Machine-learning estimates, not calculations

cubic BaMoO3(110)/cubic boron nitride (110)
functional: ML-estimated r2SCAN+rVV10
remark: this method failed a lab check: work of separation
work of separation (WoS): 1.52 J m⁻²

orthorhombic silver sulfate (011)/cubic cesium lead fluoride (110)
functional: ML-estimated r2SCAN+rVV10
work of separation (WoS): 0.54 J m⁻²